Estimates, from a fitted model

# ML-estimated static dielectric constant; ML-estimated atomic volume [Å^3]
Tb0.8Y0.2MnTe3 | 21.5 28
Gd2AlF9 | 7.4 13.3
CsBaF3 | 9.4 24
MgTa2RuO8 | 24.7 11.2
Sr1.92Nd0.04Ce0.0296Y0.0104MgSi2O7 | 8.1 13.9
PbZr0.13Ti0.87O3 | 117 13.0
Nd9Fe4PbO21 | 22.1 14.3
Mn2C2O5 (space group #2) | 8.4 10.7
La4Y2O9 | 17.5 17.0
Te0.8IO0.2 | 15.8 37
Sr0.9Ba0.1O | 16.0 17.5
Cs6CaMo3Cl20 | 6.2 30
Na2NiV4O12 | 9.2 13.0
K3Ge2P3O13 | 7.3 13.0
HO2Ta | 10.4 9.4
Sr2MnP2O8 | 8.7 13.6
La3TmCa4O10 | 24.1 15.3
Zr2.7Ti0.3GeO8 | 22.8 10.9
Sr2CuSeS6 | 12.1 23
Na0.2Rb0.8As4BrO6 | 9.8 18.3
GaTeFeO6 (space group #163) | 15.5 10.6
La3CrCuS2O5 | 19.0 15.4
lithium aluminum disulfide | 6.7 19.7
La2HgS4 | 18.3 25
Sr3Tb4O9 | 20.1 15.8
NiWS4 | 14.5 17.5
Sr2LaTiO6 | 42.0 14.3
Cs8Ca2Cd2NF13 | 8.8 22
SrBe2Sb2 (space group #164) | 15.1 23
Sr3Lu2O5F2 | 16.6 15.5
Pr2S9W2 | 17.0 23
Ba2InNb0.9Ta0.1Mo0.02O6.06 | 31.1 14.2